Estimated by a model fitted to DFT

monoclinic HfO2, Be on Hf's site next to Zr on Hf's site
functional: surrogate HSE06
remark: shallow levels aren't counted
+1/0 ionization level above the VBM: 0.72 eV